Estimates for ideal, clean interfaces

| Compound | Theory | Remark | Ideal work of separation [J/m^2] |
|---|---|---|---|
| Pbca ZnAs(010) on R-3m GeSb2Te4(0001) | ML-predicted r2SCAN+rVV10 | - | 0.33 |
| Pm-3m CoAl(100) on I-42m Ag2ZnSnS4(103) | ML-predicted r2SCAN+rVV10 | this method failed a lab check: work of separation | 3.52 |
| Pmn21 WTe2(001) on Fm-3m ZrO2(111) | ML-predicted r2SCAN+rVV10 | this method failed a lab check: work of separation | 0.43 |
| Pm-3m Ti3AlN(110) on Pm-3m SrZrO3(110) | ML-predicted r2SCAN+rVV10 | this method failed a lab check: work of separation | 2.59 |
| Be(0001) on Mg-ended KMgF3(001) (cubic perovskite structure) | ML-predicted r2SCAN+rVV10 | this method failed a lab check: a work of adhesion's change between two substrates | 0.37 |
| Pm-3m TbMg(100) on Cmcm TiSi2(010) | ML-predicted r2SCAN+rVV10 | - | 3.17 |
| Im-3m Mo(100) on C2/m BaBiO3(001) | ML-predicted r2SCAN+rVV10 | this method failed a lab check: work of separation | 3.32 |
| P63mc AlN(11-20) on R-3 MnTiO3(01-12) | ML-predicted r2SCAN+rVV10 | - | 3.12 |
| La(001) on Li-ended LiAlO2(101) (γ-LiAlO2 structure) | ML-predicted r2SCAN+rVV10 | this method failed a lab check: a work of adhesion's change between two substrates | 0.79 |
| Fm-3m Ni(100) on Fd-3m HfW2(100) | ML-predicted r2SCAN+rVV10 | - | 5.17 |
| P2_1/c Pd7Se2(001) on Pa-3 SrN2O6(100) | ML-predicted r2SCAN+rVV10 | this method failed a lab check: work of separation | 0.43 |
| P2_1 HfZrO4(102) [ferroelectric hafnia (210)] on P6_3/mmc MgMoN2(0001) | ML-predicted r2SCAN+rVV10 | - | 2 |